Learned estimates of DFT results for materials that may not exist

At the ML-DFT-r2SCAN level, a (100) slab of monoclinic Cu₂UO₁₀P₂ (space group C2/m, monoclinic) (from the bulk band edges) shows an ionization energy of 7.41 eV.
At the ML-r2SCAN+rVV10 level, the (001) surface of Ga3AlSb4 (space group I-42m) (from the bulk band edges) shows an ionization energy of 4.61 eV.